ML-HSE06 predicts that CuPtO₂ (copper platinum oxide) [No. 1] has an ε∞ of 8.0. ML-HSE06 gives Rb₃CeF₇ (rubidium cerium fluoride) [No. 8] an ε∞ of 2.08. ML-r2SCAN predicts that Ca₃GeO₅ [No. 130] has an electronic contribution to the dielectric constant from r2SCAN of 3.26. ML-r2SCAN and r2SCAN+rVV10 predicts that Ba₃Te₂S [No. 164] has an ε∞ of 5.11. ML-HSE06 predicts that Zn₃Be₄O₇ (zinc beryllium oxide) [No. 4] has an ε∞ of 3.27. ML-HSE06 predicts that Ag₃B₃Te₂Se₃S₅ [No. 2] has an ε∞ of 7.25. ML-r2SCAN predicts that calcium scandium silicate (Ca₃Sc₂Si₃O₁₂) [No. 230] has an ε∞ of 3.29. ML-HSE06 gives LiPtTeS₆ [No. 15] an ε∞ of 8.5. ML-r2SCAN predicts that Ba₃O(O₂)₂ [No. 139] has an electronic contribution to the dielectric constant from r2SCAN of 3.65. ML-r2SCAN+U and HSE06 predicts that PbZnF₆ (lead zinc fluoride) [No. 18] has an ε∞ of 2.52. ML-r2SCANh predicts that PZT 75/25 (Pb₄Zr₃TiO₁₂) [No. 6] has an ε∞ of 5.39. ML-r2SCAN gives Ca₂LuTaO₆ (calcium lutetium tantalum oxide) [No. 43] an ε∞ of 3.96. ML-r2SCAN gives GaSi₄Sn [No. 46] an electronic contribution to the dielectric constant from r2SCAN of 14.9. ML-r2SCAN gives CsCd₂Cl₅ (cesium cadmium chloride) [No. 11] an ε∞ of 3.06. ML-r2SCAN gives Ga₅Y₁₁O₂₄ (gallium yttrium oxide) [No. 1] an ε∞ of 3.75. ML-r2SCAN and r2SCAN+rVV10 gives LiAs [P212121] an ε∞ of 11.4.